Estimates from a network trained on simulations (not simulated directly).

ML-r²SCAN+rVV10 with HSE06 band edges run on BaZrO3(100)/AlInAs2(001) [zincblende (100)] heterojunction finished: valence band offset (BaZrO3 relative to AlInAs2) = -2.2 eV